Surrogate-model predictions

film of hexagonal ScTe (10-11) on bcc Na (110); ML-r2SCAN+rVV10; work of separation: 0.7 J/m²
P63/mmc Co(10-10) on Pnnm Bi2O2S(110); ML-r2SCAN+rVV10 (remark: this method failed a lab check: work of separation); work of separation: 1.6 J/m²